Tb3PtGa10 in Pmmm was studied in ML-r²SCAN, where its maximum plasma frequency equals 4.52 eV.